# Machine-learning estimates for possibly hypothetical materials (not calculations)

compound	functional	remark	V_t shift [V]
SiO2/HfO2 (amorphous, oxide dipole layer with La/Li = 50/50)	ML-DFT (r2SCAN)	a learned potential made the glass; this method failed a lab check; the HfO2 is largely crystalline	-0.79
SiO2/HfO2 (amorphous, oxide dipole layer with Al/Nd = 50/50)	ML-DFT (r2SCAN)	a learned potential made the glass; this method failed a lab check; the HfO2 is largely crystalline	-0.31
SiO2/HfO2 (amorphous, oxide dipole layer with Ga/Pa = 75/25)	ML-DFT (r2SCAN)	a learned potential made the glass; this method failed a lab check; the HfO2 is largely crystalline	0.08
amorphous SiO2/HfO2 with an oxide layer of 50% Mg and 50% P	ML-DFT (r2SCAN)	a learned potential made the glass; this method failed a lab check; the HfO2 is largely crystalline	-0.32
amorphous SiO2/HfO2 with an oxide layer of Nd	ML-DFT (r2SCAN)	a learned potential made the glass; this method failed a lab check; the HfO2 is largely crystalline	-0.57
SiO2/HfO2 (amorphous, oxide dipole layer with Ac/W = 75/25)	ML-DFT (r2SCAN)	a learned potential made the glass; this method failed a lab check; the HfO2 is largely crystalline	-0.51
SiO2/HfO2 (amorphous, oxide dipole layer with Y/Be = 75/25)	ML-DFT (r2SCAN)	a learned potential made the glass; this method failed a lab check; the HfO2 is largely crystalline	-0.30
SiO2/HfO2 (amorphous, oxide dipole layer with C/Nd = 50/50)	ML-DFT (r2SCAN)	a learned potential made the glass; this method failed a lab check; the HfO2 is largely crystalline	-0.54
amorphous SiO2/HfO2 with an oxide layer of 75% Pa and 25% V	ML-DFT (r2SCAN)	a learned potential made the glass; this method failed a lab check; the HfO2 is largely crystalline	-0.26
amorphous SiO2/HfO2 with an oxide layer of 75% Sc and 25% Te	ML-DFT (r2SCAN)	a learned potential made the glass; this method failed a lab check; the HfO2 is largely crystalline	-0.28
amorphous SiO2/HfO2 with an oxide layer of 75% In and 25% Al	ML-DFT (r2SCAN)	a learned potential made the glass; this method failed a lab check; the HfO2 is largely crystalline	-0.10
amorphous SiO2/HfO2 with an oxide layer of 50% Ca and 50% Sn	ML-DFT (r2SCAN)	a learned potential made the glass; this method failed a lab check; the HfO2 is largely crystalline	-0.47
SiO2/HfO2 (amorphous, oxide dipole layer with Zr/Li = 75/25)	ML-DFT (r2SCAN)	a learned potential made the glass; this method failed a lab check; the HfO2 is largely crystalline	-0.36
amorphous SiO2/HfO2 with an oxide layer of 50% Sc and 50% Te	ML-DFT (r2SCAN)	a learned potential made the glass; this method failed a lab check; the HfO2 is largely crystalline	-0.48
amorphous SiO2/HfO2 with an oxide layer of Sn	ML-DFT (r2SCAN)	a learned potential made the glass; this method failed a lab check; the HfO2 is largely crystalline	-0.02
SiO2/HfO2 (amorphous, oxide dipole layer with Ca/Ti = 50/50)	ML-DFT (r2SCAN)	a learned potential made the glass; this method failed a lab check; the HfO2 is largely crystalline	-0.44
SiO2/HfO2 (amorphous, oxide dipole layer with Ga/Er = 75/25)	ML-DFT (r2SCAN)	a learned potential made the glass; this method failed a lab check; the HfO2 is largely crystalline	0.00
SiO2/HfO2 (amorphous, oxide dipole layer with Pb/Ti = 50/50)	ML-DFT (r2SCAN)	a learned potential made the glass; this method failed a lab check; the HfO2 is largely crystalline	-0.49
amorphous SiO2/HfO2 with an oxide layer of 75% Ti and 25% Mg	ML-DFT (r2SCAN)	a learned potential made the glass; this method failed a lab check; the HfO2 is largely crystalline	-0.13
SiO2/HfO2 (amorphous, oxide dipole layer with Al/P = 75/25)	ML-DFT (r2SCAN)	a learned potential made the glass; this method failed a lab check; the HfO2 is largely crystalline	0.06
amorphous SiO2/HfO2 with an oxide layer of 75% Sn and 25% W	ML-DFT (r2SCAN)	a learned potential made the glass; this method failed a lab check; the HfO2 is largely crystalline	-0.13
amorphous SiO2/HfO2 with an oxide layer of 50% Ag and 50% W, at 3.6×10¹⁴ cations/cm²	ML-DFT (r2SCAN)	a learned potential made the glass; this method failed a lab check; the HfO2 is largely crystalline	-0.68
HgO_x-inserted amorphous SiO2/HfO2 at a cation dose of 3.6×10¹⁴ cm⁻²	ML-DFT (r2SCAN)	a learned potential made the glass; this method failed a lab check; the HfO2 is largely crystalline	-0.66
SiO2/HfO2 (amorphous, oxide dipole layer with Mo/Ga = 75/25)	ML-DFT (r2SCAN)	a learned potential made the glass; this method failed a lab check; the HfO2 is largely crystalline	-0.11